In place of calculations or measurements, all entries below give a machine-learned model's estimate of what the named method would yield. Some random noise has been added.

Estimated relaxed work of separation (impurity left on the energetically preferred surface) for the Rh(001)/Ga2O3(100) (β-gallia structure) boundary decorated with 2/3 ML of N (remark: not checked against measurements) (ML-estimated r2SCAN): 0.1 J/m2.
For reference, the ML-estimated r2SCAN+rVV10 relaxed separation work (lower of the values for leaving the impurity on the film or on the substrate) for NiAl(110) in contact with anti-CdI2-type Ta2C(01-12) across an interface containing 8.8 atoms of Mn per square nanometre (remark: this method has passed no lab check, and failed one on pairs that react) is about 3.90 J/m².
We report the ML-estimated r2SCAN+rVV10 work of separation (relaxed separated slabs minus the joined interface, per unit area, with the impurity on its preferred side) for Pt3Sn(111) deposited over C impurities at 6.7e14 cm⁻² on Pd-ended PdCoO2(0001) (delafossite structure) (remark: this method has passed no lab check, and failed one on pairs that react) as 3.4 J/m².
The ML-estimated r2SCAN work of adhesion (energy per area to part the interface into relaxed surfaces, leaving the impurity where the energy is lower) for the interface between CuAu(101) and lithiophosphate-type Li3PO4(110) containing 6.5e14 atoms/cm² of Cl (remark: not checked against measurements) is about 0.16 J/m2.
If you need the relaxed separation energy per unit area for Pb(001) in contact with MnP-type NiSi(011) across an interface containing B at an areal density of 12.1 nm^-2 (remark: this method has passed no lab check, and failed one on pairs that react), ML-estimated r2SCAN+rVV10 gives 1.04 J/m².
The value we adopt for the ML-estimated r2SCAN relaxed separation energy per unit area of the TiN(001)-on-Ti-ended Ti3AlC2(0001) (312 MAX structure) interface carrying O at 0.36 monolayer coverage (remark: not checked against measurements) is 1.0 J/m2.
The ML-estimated r2SCAN+rVV10 result for the relaxed interfacial work of separation of Sb(0001) on B-ended ZrB2(0001) (aluminium diboride structure) with an amount of N equivalent to 1.00 ML trapped beneath the film (remark: this method has passed no lab check, and failed one on pairs that react) is about 0.2 J/m2.
If ML-estimated r2SCAN is used for the Fe(110)/Sc2O3(110) (bixbyite structure) boundary decorated with 0.42 ML of Cl (remark: not checked against measurements), the resulting relaxed interfacial work of separation is 0.16 J/m2.
Evaluating the relaxed separation work (lower of the values for leaving the impurity on the film or on the substrate) for the Pb(111)/B-ended VB2(0001) (aluminium diboride structure) interface with an amount of Cl equivalent to 0.57 ML (remark: not checked against measurements) with ML-estimated r2SCAN gives about 0.1 J/m².
The value we adopt for the ML-estimated r2SCAN relaxed adhesion energy (work per area to split the interface, minimized over which surface keeps the impurity) of Cu(001)/Sr-ended cubic perovskite-type SrMoO3(001) with 1/2 ML of H between film and substrate (remark: not checked against measurements) is 0.8 J/m².
At the ML-estimated r2SCAN+rVV10 level, the relaxed separation work (lower of the values for leaving the impurity on the film or on the substrate) for MoN-ended MoN(11-20) (δ-MoN structure) coated with Au(111), with Ti at 0.44 monolayer coverage at the boundary (remark: this method has passed no lab check, and failed one on pairs that react) is 3.8 J/m².
In the case of the Cr(110)/bixbyite-type Y2O3(110) boundary decorated with Al at an areal density of 13.9 nm^-2 (remark: not checked against measurements), the relaxed work of adhesion from ML-estimated r2SCAN is 1.13 J/m2.
The ML-estimated r2SCAN+rVV10 number for the relaxed interfacial work of separation of the Ag(111)/HfO2(001) (baddeleyite structure) stack with a sheet density of 1.0e15 F atoms per cm² between the layers (remark: this method failed a lab check: a work of adhesion's change between two substrates) is about 1.6 J/m2.
Using ML-estimated r2SCAN+rVV10, we find that the work of separation (relaxed, with the impurity staying on whichever surface gives the lower energy) for the Sn(100)/rock salt-type KCl(001) interface with 1.2e15 B atoms per square centimetre (remark: this method failed a lab check: a work of adhesion's change between two substrates) is 0.39 J/m2.
[ML-estimated r2SCAN] The work of separation (relaxed, with the impurity staying on whichever surface gives the lower energy) for the Ag(111)/MoB(110) (α-MoB structure) boundary decorated with an amount of Cl equivalent to 0.20 ML (remark: not checked against measurements) is 0.72 J/m².
Note that the ML-estimated r2SCAN+rVV10 separation energy per unit area (after relaxation, impurity kept on the side that minimizes the energy) for the Mo(110)-on-ScPO4(100) (zircon structure) interface carrying 2.6e14 Zr atoms per square centimetre (remark: this method failed a lab check: a work of adhesion's change between two substrates) is 0.9 J/m2.
